# Properties predicted by machine learning for materials that may not exist (not simulated directly)

When Au(111) in contact with YVO4(100) is calculated with ML-r2SCAN+rVV10 with HSE06 band edges, the n-SBH is 0.74 eV.

We ran ML-HSE06 on a learned potential's paths on Mg interstitial migration in monoclinic Nb2Sc2MgCa2O11 [#14] (ion charge: 2, path: the easiest) and found that its migration barrier is 1.27 eV.

We ran ML-r2SCAN+rVV10 on a-Hf–Mg–O–N (27.4 at.% Hf, 13.5 at.% Mg, 40.8 at.% O and 18.3 at.% N) (remark: a learned potential made the glass) and found that its volumetric mass density is 8.17 g/cm³.

When amorphous Mo69Al31 is calculated with ML-r²SCAN (remark: a learned potential made the glass), the volumetric mass density is 7.92 g/cm³.

When rhombohedral Mg3AsF3 [#160] is calculated with ML-r²SCAN, the G is 38.1 GPa.

When the (0001) trigonal VO2H surface [#150] is calculated with ML-r2SCAN+U, the IP is 3.60 eV.

We ran ML-r2SCAN with HSE06's shift on a-GaAlSeS (atomic ratio Ga:Al:Se:S = 23:6:34:37) (remark: a learned potential made the glass; this method failed a lab check) and found that its predicted Tauc gap energy E_T is 1.73 eV.

We ran ML-r²SCAN on orthorhombic AlNiSc [#62] and found that its bare plasma frequency ω_pl is 3.48 eV.

When tetragonal Ta4CaO9 [#85] is calculated with ML-r2SCAN+U, the electron effective mass is 1.58 m_e.

When Ag(111) on Pd2Si(0001) (Fe2P structure) is calculated with ML-r2SCAN+rVV10 (remark: this method failed a lab check), the work of separation (WoS) is 2.28 J m-2.

When orthorhombic TlPO2F2 [#63] is calculated with ML-r²SCAN, the static dielectric constant ε_0 is 10.5.

We ran ML-r2SCAN+rVV10 on the (100) tetragonal CdAg2SiS4 surface [#82] and found that its surface energy is 0.67 J m-2.

We ran ML-r2SCAN+rVV10 on a-Hf–Si–Al–O (24.4 at.% Hf, 6.4 at.% Si, 3 at.% Al and 66.2 at.% O) (remark: a learned potential made the glass) and found that its ΔE_f is -3.52 eV per atom.

We ran ML-r²SCAN on Ba2LaBiO6 [P21/c] and found that its ion-clamped dielectric constant (r²SCAN) is 4.43.

When BaSe(100) grown on LaOF(100) is calculated with ML-r2SCAN+rVV10 (remark: this method failed a lab check), the work of interfacial separation is 0.74 J m-2.

We ran ML-r2SCAN+U and HSE06 on orthorhombic GaAl2U3S12 [#60] and found that its clamped-ion dielectric permittivity ε(∞) is 6.74.